Estimated by a model fitted to DFT

Calculations on P42/mnm CoGa3(111) on P6222 NbGe2(0001) with estimated r2SCAN+rVV10 yield a work of interfacial separation of 2.4 J/m^2.

Calculations on the cubic CoSi(100)/hexagonal Ru(0001) interface with estimated r2SCAN+rVV10 yield a work of interfacial separation of 4.2 J/m^2.

With estimated r2SCAN+rVV10, we obtain for the orthorhombic NiGe(001)/orthorhombic Ca2SiO4(100) interface (remark: this method failed a lab check: work of separation) a work of interfacial separation of 1.2 J/m^2.

With estimated r2SCAN+rVV10, we obtain for the hexagonal Sr(10-11)/hexagonal V2AlC(0001) interface a work of interfacial separation of 2 J/m^2.

Calculations on the tetragonal Pt2Si(112)/3C-Ag(111) interface with estimated r2SCAN+rVV10 yield a work of interfacial separation of 2.4 J/m^2.

With estimated r2SCAN+rVV10, we obtain for the cubic FeRh(100)/Cu3Au-type VIr3(100) interface a work of interfacial separation of 5.3 J/m^2.

Calculations on the hexagonal ScB2(0001)/cubic FeNi3(111) interface with estimated r2SCAN+rVV10 yield a work of interfacial separation of 5.3 J/m^2.

With estimated r2SCAN+rVV10, we obtain for a film of Ce(001) on Ga2O3(100) (β-gallia structure) (remark: this method failed a lab check: a work of adhesion's change between two substrates) a work of separation (WoS) of 1.6 J/m^2.